Machine-learning estimates, not calculations

Task: estimate the ML-estimated r2SCAN+rVV10 result for the CuS(0001) (P63/mmc)/MoP(10-10) (P-6m2) interface.
Answer: work of separation 1.6 J/m²

Q: What does ML-estimated r2SCAN+rVV10 give for the MoB(112) (α-MoB type)/Mg(0001) interface (remark: this method has passed no lab check, and failed one on pairs that react)?
A: The work of separation is 2.44 J/m².

Q: What does ML-estimated r2SCAN+rVV10 give for the WC(10-10) (P-6m2)/NbRuSb(100) (F-43m) interface (remark: this method failed a lab check: work of separation)?
A: The work of separation is 3.34 J/m².

Q: What does ML-estimated r2SCAN+rVV10 give for I4/mmm Ba2ZrO4(001) on Pnnm CaCl2(010)?
A: The work of separation is 0.42 J/m².

Task: estimate the ML-estimated r2SCAN+rVV10 result for the Ti3Se4(10-10) (P63/m)/Nd2O2S(0001) (P-3m1) interface (remark: this method failed a lab check: work of separation).
Answer: work of separation 1.07 J/m²

Task: estimate the ML-estimated r2SCAN+rVV10 result for the YSi2(001) (I41/amd)/FeCo(110) (Pm-3m) interface.
Answer: work of separation 3.5 J/m²

Q: What does ML-estimated r2SCAN+rVV10 give for Pm-3m Fe4N(110) on Fd-3m La2Zr2O7(110) (remark: this method failed a lab check: work of separation)?
A: The work of separation is 1.32 J/m².

Q: What does ML-estimated r2SCAN+rVV10 give for the Be(0001) (P63/mmc)/Er(10-10) (P63/mmc) interface?
A: The work of separation is 2.97 J/m².

Task: estimate the ML-estimated r2SCAN+rVV10 result for the HfS3(001) (P21/m)/RbErO2(10-14) (R-3m) interface.
Answer: work of separation 0.46 J/m²

Task: estimate the ML-estimated r2SCAN+rVV10 result for the RbTbS2(10-14) (R-3m)/ScNiSb(110) (F-43m) interface.
Answer: work of separation 0.88 J/m²

Task: estimate the ML-estimated r2SCAN+rVV10 result for Pbcn Mo2C(010) on Cmcm Pd3Te2(010).
Answer: work of separation 3.04 J/m²

Q: What does ML-estimated r2SCAN+rVV10 give for the ZnO(11-20) (P63mc)/MnTiO3(01-12) (R-3) interface?
A: The work of separation is 2.32 J/m².

Task: estimate the ML-estimated r2SCAN+rVV10 result for the K2PtS2(011) (Immm)/MoS2(0001) (R3m) interface.
Answer: work of separation 0.34 J/m²

Task: estimate the ML-estimated r2SCAN+rVV10 result for the V3Sn(111) (Pm-3n)/Mo(111) (Im-3m) interface.
Answer: work of separation 5.03 J/m²

Q: What does ML-estimated r2SCAN+rVV10 give for the Ir3Ge7(100) (Im-3m)/TaB2(10-12) (P6/mmm) interface?
A: The work of separation is 3.22 J/m².

Q: What does ML-estimated r2SCAN+rVV10 give for the RuAl(100) (Pm-3m)/YPtSb(100) (F-43m) interface (remark: this method failed a lab check: work of separation)?
A: The work of separation is 3.25 J/m².